Surrogate-model predictions for real and hypothetical materials

formula, symmetry, case, method, remark, result
BaNbAsO6, P312, -, ML-HSE06, -, electronic dielectric constant 3.55
glassy Ge59Si12Se14S15, -, -, ML-r2SCAN+D3, a learned potential made the glass, formation energy per atom -0.09 eV atom⁻¹
orthorhombic InPrSr2Se5, #36, aluminum replacing praseodymium, ML-r2SCAN with HSE06 band edges, further charges may be stable; 4f levels left out, trap level Et − Ev (−/0) 2.06 eV
Ag1 Ca2 Zn1, P4/mmm, -, ML-r2SCAN+rVV10, -, bare plasma frequency ωpl 5.93 eV
glassy 66.7HfO2-17B2O3-16.4BaO (mol%), -, -, ML-r2SCAN, a learned potential made the glass, static dielectric constant ε0 13.5
In0.5Ga0.5As/In0.25Al0.75As0.5625Sb0.4375 on GaP(001), -, -, ML-HSE06 + spin-orbit coupling, this method failed a lab check, Ev(In0.5Ga0.5As) - Ev(In0.25Al0.75As0.5625Sb0.4375) -0.22 eV
ZnxCd1−xSe (x = 0.6875)/InAs1−xPx (x = 0.75) interface grown on GaSb(001), -, -, ML-HSE06 + spin-orbit coupling, this method failed a lab check, Ec(InAs0.25P0.75) - Ec(Zn0.6875Cd0.3125Se) -0.24 eV
Na6Al2Tl3InSe12, P21, (101) surface, ML-r2SCAN, -, ionization potential (IP) 5.28 eV
Ti(0001) deposited on ZnAl2Te4(100), -, -, ML-r2SCAN+rVV10 with HSE06 band edges, this method failed a lab check, n-type Schottky barrier 1.41 eV
BaAu2P4(001)/PaN(111) interface, -, -, ML-r2SCAN+rVV10, this method failed a lab check, ideal work of separation 3.14 J/m²
Al3 Ga2 I5 S5, P42/mmc, temperature: 300, ML-r2SCAN+rVV10, -, "isotope-pure κph at T = 300 K, averaged over directions (BTE, r2SCAN) 0.91 W/m·K"
glassy Ge18Sb13Te69, -, -, ML-r2SCAN+D3, a learned potential made the glass, estimated band gap excluding tail states 0.91 eV